Values estimated by a neural network for real and hypothetical materials (not simulated directly).

compound & space group & system & functional & remark & result \\
\hline
NdNbC2 & R-3m & (01-12) surface & ML-r2SCAN & - & γ$_{surf}$ 1.14 J/m2 \\
(110) SrCdBi$_{2}$ surface & I4/mmm & - & ML-r2SCAN & - & work function 3.61 eV \\
ZrO(SO$_{4}$) & Fm-3m & (211) facet & ML-r2SCAN & - & ionization energy 7.76 eV \\
BaAl$_{2}$CuSi$_{2}$P$_{3}$ & Cmme & - & ML-r2SCAN & - & electronic dielectric constant 10.8 \\
R3c BaB$_{2}$O$_{4}$(11-20)/I4/mmm Bi$_{2}$O$_{2}$Se(103) heterojunction & - & - & ML-r²SCAN+rVV10 with HSE06 band edges & - & VBO (BaB$_{2}$O$_{4}$ − Bi$_{2}$O$_{2}$Se) -2.30 eV \\
Eu3IrC4 & C2/m & (100) surface & ML-r2SCAN & - & work function 2.20 eV \\
CaGa$_{4}$Si$_{2}$ & Cmmm & - & ML-r2SCAN & - & modulus of rigidity 19.7 GPa \\
Nd$_{6}$SnTe$_{5}$ & C2/m & - & ML-r²SCAN+rVV10 & 4f levels left out & predicted band gap 0.00 eV \\
Na$_{3}$La$_{3}$Te$_{4}$Pb$_{2}$Se$_{4}$ & P2/m & T = 300 K & ML-r²SCAN+rVV10 & - & monoisotopic lattice thermal conductivity 1.01 W/(m K) \\
MnTl$_{4}$O$_{4}$ & Cc & - & ML-r²SCAN+U & without LO-TO splitting & ω$_{max}$(Γ) 619 cm⁻¹ \\
Sr$_{2}$SnGeP$_{4}$ & I-4 & - & ML-r2SCAN & - & ε(0) 19.6 \\
Ag$_{2}$CdGeTe$_{2}$S$_{2}$ & C2 & - & ML-HSE06+D3 & - & predicted band gap 1.18 eV \\
junction between Zn$_{x}$Cd$_{1-x}$S (x = 0.3125) and GaAs$_{1-x}$P$_{x}$ (x = 0.1875) grown on GaAs(001) & - & - & ML-HSE06 with spin–orbit coupling & this method failed a lab check & CBO (GaAs$_{0.8125}$P$_{0.1875}$ − Zn$_{0.3125}$Cd$_{0.6875}$S) 0.48 eV \\
CoAgGaH$_{6}$ & P1 & - & ML-r2SCAN & - & CBM effective mass 0.89 mₑ \\
CrThN$_{3}$ & Pm-3m & - & ML-r2SCAN & - & bulk resistivity at room temperature 47 μΩ-cm \\
Li(BrO$_{3}$)$_{2}$·H$_{2}$O & P2$_{1}$/c & - & ML-r²SCAN0 & - & electronic dielectric constant 2.61 \\
monolayer MoSSe (Se side down) on Mo(111) & - & - & ML-r²SCAN+rVV10 with HSE06 band edges & this method failed a lab check & barrier height Φ$_{Bn}$ 0.78 eV \\
interface between V(110) and rhombohedral perovskite-structured LaAlO$_{3}$(10−10) & - & - & ML-r²SCAN+rVV10 & this method failed a lab check & interfacial work of separation 2.11 J/m2 \\
BaSiN2 & R3 & - & ML-r2SCAN & - & electronic dielectric constant 5.09 \\
amorphous Ti0.9Y0.1O1.95 on GaN & - & - & ML-r²SCAN with hybrid band edges & a learned potential made the glass; this method failed a lab check & CBO (Ti$_{0.9}$Y$_{0.1}$O$_{1.95}$ − GaN) 0.66 eV \\
Ni$_{3}$Sb/AlGaN$_{2}$(10-10) Schottky junction & - & - & ML-r²SCAN with HSE06 band edges & this method failed a lab check & barrier height Φ$_{Bn}$ 2.05 eV \\
ZnHfN$_{2}$ & I-42d & neutral Zn monovacancy, at the Zn-rich extreme & ML-r2SCAN & - & energy of formation 4.93 eV \\
Ca$_{2}$TiSe$_{4}$ & Cm & - & ML-r2SCAN & - & compression modulus 44.0 GPa \\
K2UMo2O10 & Pnma & - & ML-r2SCAN & - & hole effective mass 8.2 mₑ \\
Ag$_{2}$GaAlSe$_{4}$ & I-4 & substitutional Hf on the Al site & ML-HSE06 & further charges may be stable & (+/0) level relative to the valence band maximum 1.80 eV \\
Sr$_{5}$CaIr$_{4}$O$_{18}$ & Pc & - & ML-DD-r²SCANH & - & predicted band gap 2.14 eV \\
solid solution of iron in cobalt at a temperature of 450 K & - & - & ML-r2SCAN & - & grain-boundary segregation free energy ΔG$_{seg}$ -0.16 eV \\
interface between Ag(111) and cuprite-structured Cu$_{2}$O(111) & - & - & ML-r²SCAN+rVV10 with HSE06 band edges & - & barrier height Φ$_{Bn}$ 0.97 eV \\
junction between LaScO$_{3}$ and KTa$_{x}$Sb$_{1-x}$O$_{3}$ (x = 0.25) grown on NdScO$_{3}$(001) & - & - & an ML model of a dielectric-dependent hybrid with spin–orbit coupling & this method failed a lab check & VBO (LaScO$_{3}$ − KTa$_{0.25}$Sb$_{0.75}$O$_{3}$) 0.37 eV \\
Sc3Mg on amorphous HfO2 & - & - & ML-r2SCAN & a learned potential made the glass & unrelaxed W$_{ad}$ 3.70 J/m2 \\
(001) In$_{5}$P$_{3}$Te$_{3}$ surface & P222$_{1}$ & from the bulk band edges & ML-HSE06 & - & ionization energy 5.09 eV \\
Ca3Fe3(AsO4)4 & P21/c & - & ML-r²SCAN+U & without LO-TO splitting & ω$_{max}$(Γ) 890 cm⁻¹ \\